Approximate values from a learned model for real and hypothetical materials:

Al2As3AuGeS2Zn (R3m) by ML-r²SCAN => formation enthalpy -0.5 eV per atom
Pd4InBi (C2/m) by ML-r²SCAN => formation enthalpy -0.3 eV per atom